Estimates, from a fitted model

Columns: ML-estimated high-frequency dielectric constant; ML-estimated coefficient of thermal conductivity [W/mK]
TbInS₃ | 7.1 1.20
Sr4TiMn3O11 | 5.7 2.35
TiV₂Ag₆O₁₀ | 5.3 0.63
BaKAs | 7.1 1.07
Sn₀.₉₅Pd₀.₀₅F₂ | 3.23 1.22
Eu₂Ru₄Br₂O₁₁ | 8.0 3.72
Cr4ZnO7 | 4.75 7.0
Eu3BrF9 | 2.73 2.07